Machine-learning estimates for possibly hypothetical materials (not simulated directly).

Within ML-r2SCAN+rVV10, P6422 TaSi2(10-10) on Fm-3m Al(100) (remark: this method failed a lab check) is found to have a separation work of 2.76 J m⁻².
zinc-tin-germanium-arsenic glass (25 at.% Zn, 9 at.% Sn, 51 at.% Ge and 15 at.% As) was studied in ML-r2SCAN+rVV10 (remark: a learned potential made the glass), where its volumetric mass density equals 5.63 g/cm3.
a-Ti0.6Zn0.4O1.6/SiGe was studied in ML-r2SCAN with hybrid band edges (remark: a learned potential made the glass; this method failed a lab check), where its conduction-band offset ΔE_c (Ti0.6Zn0.4O1.6 minus SiGe) equals 0.84 eV.
Ti3Ni2S2O6 (C2/m) was studied in ML-r2SCANh (remark: without LO-TO splitting), where its ω_max(Γ) equals 741 cm-1.
Within ML-DFT-r2SCAN, Ca3Ga4Al2 (C2/m) is found to have a plasma energy ħω_p of 3.28 eV.
Within ML-DFT-HSE06, gallium-selenium-sulfur glass (24 at.% Ga, 49 at.% Se and 27 at.% S) (remark: a learned potential made the glass) is found to have an estimated E_g excluding tail states of 1.90 eV.
Within ML-RPBE, C10H10N2S6Zn(110) (C2/c) is found to have an E_ads(H) from RPBE of 0.63 eV.
Y3AgBi3Se5 (I4/mmm) was studied in ML-DFT-r2SCAN, where its enthalpy of formation equals -1.28 eV atom⁻¹.